Estimates, from a fitted model

compound | ML-estimated Debye temperature θ_D [K]
cubic Ba0.42Ni4Sb5.45Sn6.55 [Im-3, #204]: 270
Hf4Pd2O [Fd-3m]: 180
NaSi2As2: 290
Zn0.1As0.9: 250
CaPtSb: 240
tetragonal Cu2Ga2Nd [I4/mmm, #139]: 310
YTa6Ge6: 380
Cu10Sb7: 260
La5Ge3Si: 230
Nb1.67Mn1.33: 400
Ca2TiO4: 610
Ho3Ga6Fe2: 320
Nb2CuSe4: 240
Sc(Ge3Pd)4: 260
Si0.62Yb0.38: 340
DyNi0.9Ir0.1Sb: 300